# Values estimated by a neural network (not first-principles results)

Task: estimate the ML model of a dielectric-dependent hybrid with spin–orbit coupling result for a NaSbO3/SrSnxGe1−xO3 (x = 0.5) heterostructure, (001) orientation, at the in-plane lattice constant of KTaO3 (remark: this method failed a lab check).
Answer: barrier height for electrons going from NaSbO3 to SrSn0.5Ge0.5O3 0.9 eV

Q: What does an ML model of a dielectric-dependent hybrid with spin–orbit coupling give for a LaYO3/SrZrO3 heterostructure, (001) orientation, at the in-plane lattice constant of NdScO3 (remark: this method failed a lab check)?
A: The barrier height for electrons going from LaYO3 to SrZrO3 is -1.5 eV.

Task: estimate the ML model of a dielectric-dependent hybrid with spin–orbit coupling result for PbZrO3/NaSbO3 on SrZrO3(001) (remark: this method failed a lab check).
Answer: barrier height for electrons going from PbZrO3 to NaSbO3 -2.2 eV

Q: What does an ML model of a dielectric-dependent hybrid with spin–orbit coupling give for BaTiO3/SrZr0.5Hf0.5O3 on LaScO3(001) (remark: this method failed a lab check)?
A: The barrier height for electrons going from BaTiO3 to SrZr0.5Hf0.5O3 is 2.1 eV.

Q: What does an ML model of a dielectric-dependent hybrid with spin–orbit coupling give for a BaHfxTi1−xO3 (x = 0.5)/BaZrxSn1−xO3 (x = 0.25) heterostructure, (001) orientation, at the in-plane lattice constant of SrZr0.5Hf0.5O3 (remark: this method failed a lab check)?
A: The barrier height for electrons going from BaHf0.5Ti0.5O3 to BaZr0.25Sn0.75O3 is 0.2 eV.

Q: What does an ML model of a dielectric-dependent hybrid with spin–orbit coupling give for an AgNbO3/PbZrxGe1−xO3 (x = 0.25) heterostructure, (001) orientation, at the in-plane lattice constant of SrTiO3 (remark: this method failed a lab check)?
A: The barrier height for electrons going from AgNbO3 to PbZr0.25Ge0.75O3 is 0.9 eV.

Q: What does an ML model of a dielectric-dependent hybrid with spin–orbit coupling give for a BaxSr1−xTiO3 (x = 0.5)/La0.5Y0.5Sc0.75In0.25O3 heterostructure, (001) orientation, at the in-plane lattice constant of La0.5Y0.5Al0.5Lu0.5O3 (remark: this method failed a lab check)?
A: The barrier height for electrons going from Ba0.5Sr0.5TiO3 to La0.5Y0.5Sc0.75In0.25O3 is 3.0 eV.

Task: estimate the ML model of a dielectric-dependent hybrid with spin–orbit coupling result for a LaScxY1−xO3 (x = 0.75)/BiScO3 heterostructure, (001) orientation, at the in-plane lattice constant of Sr0.5Ca0.5HfO3 (remark: this method failed a lab check).
Answer: barrier height for electrons going from LaSc0.75Y0.25O3 to BiScO3 -2.0 eV

Q: What does an ML model of a dielectric-dependent hybrid with spin–orbit coupling give for a LaScO3/SrxPb1−xTiO3 (x = 0.5) heterostructure, (001) orientation, at the in-plane lattice constant of GdScO3 (remark: this method failed a lab check)?
A: The barrier height for electrons going from LaScO3 to Sr0.5Pb0.5TiO3 is -2.7 eV.

Q: What does an ML model of a dielectric-dependent hybrid with spin–orbit coupling give for LaGa0.25Sc0.75O3/Y0.5Bi0.5ScO3 on BiLuO3(001) (remark: this method failed a lab check)?
A: The barrier height for electrons going from LaGa0.25Sc0.75O3 to Y0.5Bi0.5ScO3 is -1.4 eV.

Task: estimate the ML model of a dielectric-dependent hybrid with spin–orbit coupling result for a KTaO3/NaTaO3 heterostructure, (001) orientation, at the in-plane lattice constant of LaScO3 (remark: this method failed a lab check).
Answer: barrier height for electrons going from KTaO3 to NaTaO3 0.3 eV

Q: What does an ML model of a dielectric-dependent hybrid with spin–orbit coupling give for β-Al0.75In0.25GaO3/β-Al0.5Ga1.5O3 on β-Al1.5In0.25Ga0.25O3(001) (remark: this method failed a lab check)?
A: The barrier height for electrons going from β-Al0.75In0.25GaO3 to β-Al0.5Ga1.5O3 is 0.0 eV.

Q: What does an ML model of a dielectric-dependent hybrid with spin–orbit coupling give for a BaTiO3/KNbxSb1−xO3 (x = 0.5) heterostructure, (001) orientation, at the in-plane lattice constant of SrSn0.25Ti0.75O3 (remark: this method failed a lab check)?
A: The barrier height for electrons going from BaTiO3 to KNb0.5Sb0.5O3 is 0.9 eV.

Q: What does an ML model of a dielectric-dependent hybrid with spin–orbit coupling give for a CaSnO3/Ca0.5Pb0.5Sn0.5Ti0.5O3 heterostructure, (001) orientation, at the in-plane lattice constant of SrTiO3 (remark: this method failed a lab check)?
A: The barrier height for electrons going from CaSnO3 to Ca0.5Pb0.5Sn0.5Ti0.5O3 is 0.2 eV.

Task: estimate the ML model of a dielectric-dependent hybrid with spin–orbit coupling result for AgNbO3/PbTiO3 on SrTiO3(001) (remark: this method failed a lab check).
Answer: barrier height for electrons going from AgNbO3 to PbTiO3 0.5 eV

Task: estimate the ML model of a dielectric-dependent hybrid with spin–orbit coupling result for K0.5Ag0.5NbO3/KTaO3 on LaScO3(001) (remark: this method failed a lab check).
Answer: barrier height for electrons going from K0.5Ag0.5NbO3 to KTaO3 0.6 eV